Surrogate-model predictions

## HfO4Zr (Pc), Ge atom occupying a Zr lattice site complexed with Fe at an interstitial site, alloy with ordered site occupancy
ML-estimated HSE06 results
complex binding energy (energy released on pairing) for neutral pair from neutral constituents: 0.62 eV

## monoclinic HfO2, F atom occupying an O lattice site complexed with Cu at an interstitial site
estimated HSE06 results
complex binding energy (energy released on pairing) for (F_{O}-Cu_{i})••• from F_{O}• + Cu_{i}••: -0.42 eV

## cubic SZn, As atom occupying a Zn lattice site complexed with a Br atom occupying a S lattice site
estimated HSE06 results
complex binding energy (energy released on pairing) for (As_{Zn}-Br_{S})′′ from As_{Zn}′ + Br_{S}′: 0.55 eV

## 4H-CSi, Ti atom occupying a Si lattice site complexed with Cl at an interstitial site
ML-predicted HSE06 results
complex binding energy (energy released on pairing) for E_F = E_v + E_g/2: 0.92 eV

## monoclinic O2Zr, Fe at an interstitial site complexed with H at an interstitial site
ML-HSE06 results
complex binding energy (energy released on pairing) for (Fe_{i}-H_{i})• from Fe_{i}× + H_{i}•: 0.35 eV

## tetragonal GeO2, Mo atom occupying a Ge lattice site complexed with vanadium at an interstitial site
surrogate HSE06 results
complex binding energy (energy released on pairing) for neutral pair from neutral constituents: 1.21 eV

## Si-I, substitutional P impurity complexed with vanadium at an interstitial site
ML-HSE06 results
complex binding energy (energy released on pairing) for neutral pair from neutral constituents: 0.51 eV

## alpha-Al2O3 (R-3c), N atom occupying an O lattice site complexed with Cr at an interstitial site
ML-estimated HSE06 results
complex binding energy (energy released on pairing) for neutral pair from neutral constituents: 3.53 eV